1. AcScMoO6 (P-31c): ML-r2SCAN mean electron effective mass 2.35 electron masses
2. YHfSbO6 (P-31c, #163): ML-r2SCAN mean electron effective mass 0.66 electron masses
3. Rb3ScOS2 (C2/m, #12): ML-r2SCAN+rVV10 mean electron effective mass 0.49 electron masses
4. CdSnMoO2F8 (Pn-3): ML-r2SCAN mean electron effective mass 19.2 electron masses
5. K2MnFeCuCl8F (P21/c): ML-r2SCAN+U+rVV10 mean electron effective mass 10.5 electron masses
6. GeSbTe2I (P321, #150): ML-r2SCAN+rVV10 mean electron effective mass 0.233 electron masses
7. Tl6In2SI10Cl (Pca21): ML-r2SCAN+rVV10 mean electron effective mass 1.95 electron masses
8. AgMg2AlS4 (I-42m, #121): ML-r2SCAN mean electron effective mass 0.274 electron masses